Estimates for ideal, clean interfaces

ML-r2SCAN+rVV10 run on film of neodymium antimonide (100) (Fm-3m) on silica(01-11) (P3221) (remark: this method failed a lab check: work of separation) finished: work of separation = 1.36 J/m²